Estimated by a model fitted to DFT

4H-SiC, C on Si's site next to Ti on Si's site / ML-predicted HSE06 / fixed-charge binding energy for C_Si(0) + Ti_Si(0) → C_Si–Ti_Si(0) 0.07 eV
InGaZnO4 (P2/m), Cd_In-Fe_i complex, an ordered alloy / estimated HSE06 / complex binding energy, Cd_In(-1) + Fe_i(+1) → Cd_In–Fe_i(0) 0.66 eV
bulk 2H-WS2, Hf_W-Ni_i pair / ML-estimated HSE06 / complex binding energy for total charge 0 0.93 eV
monoclinic ZrO2 (P21/c), Sr_Zr substitution next to interstitial chlorine / ML-predicted HSE06 / binding energy of the +1 complex 1.08 eV
theta-Al2O3 (C2/m), complex of Mg at an Al site and Mg at an Al site / ML-HSE06 / association energy for Mg_Al(-1) + Mg_Al(0) → Mg_Al–Mg_Al(-1) 0.25 eV
α-quartz SiO2, Zn_Si substitutional defect immediately neighbouring the F interstitial / estimated HSE06 / binding energy associated with Zn_Si(0) + F_i(+1) → Zn_Si–F_i(+1) 1.2 eV
periclase (MgO), Cd at a site normally held by Mg next to substitutional Cl on the O site / ML-predicted HSE06 / reaction energy gain for Cd_Mg(0) + Cl_O(+1) → Cd_Mg–Cl_O(+1) 0.2 eV
monoclinic HfO2, Sn atom occupying a Hf site beside substitutional Lu on the Hf sublattice / ML-HSE06 / pair binding energy at total charge -1 0.06 eV
ZB GaAs, W_Ga substitution beside gallium replacing an arsenic atom / ML-estimated HSE06 / binding energy (positive if they attract) (Ga_As(-2) + W_Ga(+1) → Ga_As–W_Ga(-1)) 1.58 eV
diamond-cubic Ge, nearest-neighbour configuration of an interstitial Li atom and a single F interstitial / ML-HSE06 / binding energy (positive if they attract) (Fermi level at the conduction band's bottom) 0.55 eV
2H-MoS2, single Zr atom replacing Mo paired with P occupying one S site at nearest-neighbour distance / ML-HSE06 / binding energy when E_F lies at the valence band's top 0.17 eV
silicon, nearest-neighbor pair of a Ni atom at an interstitial site and an extra, interstitial Li atom / ML-HSE06 / pair binding energy for a Fermi level at the conduction band's bottom 0.08 eV
hexagonal La2O3, nearest-neighbour pair of Al at a site normally held by La and a single Lu atom replacing La / surrogate HSE06 / energy released by the reaction Al_La(0) + Lu_La(0) → Al_La–Lu_La(0) 0.14 eV
zinc-blende AlAs (F-43m), carbon in place of one arsenic atom next to sodium substituting for aluminum / surrogate HSE06 / binding energy evaluated at the valence band's top 0.5 eV
hexagonal GaN, first-neighbour pair formed by C at an interstitial site and one Hf atom in place of a host Ga atom / surrogate HSE06 / binding energy evaluated at the valence band's top -0.84 eV
bixbyite In2O3, complex of a Ga_In substitution and a Ni interstitial / ML-predicted HSE06 / defect-pair binding energy for Ga_In(0) + Ni_i(+2) → Ga_In–Ni_i(+2) 0.41 eV